Estimated by a model fitted to DFT

Formula, Method, Remark, Work of separation W_sep [J m⁻²]
LiI(111)/CaMg2Bi2(0001) interface, surrogate r2SCAN+rVV10, -, 0.5
Co2MnSn(100)/TiB(101) interface, surrogate r2SCAN+rVV10, -, 5.03
SrPd5(10-10)/SrMoO4(101) interface, surrogate r2SCAN+rVV10, this method failed a lab check: work of separation, 0.85
Fm-3m DyH2(110) on R-3m CaCN2(01-12), surrogate r2SCAN+rVV10, this method failed a lab check: work of separation, 0.93
CdZnTe2(112) [zincblende (110)]/TaRuSb(110) interface, surrogate r2SCAN+rVV10, -, 1.84
Pt3Sn(111) on Si-ended V3Si(111) (A15 structure), surrogate r2SCAN+rVV10, "this method has passed no lab check, and failed one on pairs that react", 3.72
Al(111) deposited on LiGaO2(010), surrogate r2SCAN+rVV10, this method failed a lab check: a work of adhesion's change between two substrates, 1.53
Pt2Si(101)/Tm(0001) interface, surrogate r2SCAN+rVV10, -, 4.12
SiSe2(010)/LaAsTe(101) interface, surrogate r2SCAN+rVV10, -, 0.28
Fm-3m Rh2P(110) on Fd-3m LaRu2(110), surrogate r2SCAN+rVV10, -, 3.58
P63/mmc PtSb(10-11) on R3c Ag3AsS3(11-20), surrogate r2SCAN+rVV10, this method failed a lab check: work of separation, 1.16
Zr2Ni(110)/La2Si2O7(001) interface, surrogate r2SCAN+rVV10, this method failed a lab check: work of separation, 1.88